Estimates for ideal, clean interfaces

[ML-predicted r2SCAN+rVV10] orthorhombic Zr₂Se (100) with an AlB2-type YSi₂ (11-20) overlayer: work of separation = 1.42 J/m²
[ML-predicted r2SCAN+rVV10] orthorhombic YSi (111) with a tetragonal WSi₂ (101) overlayer: work of separation = 2.34 J/m²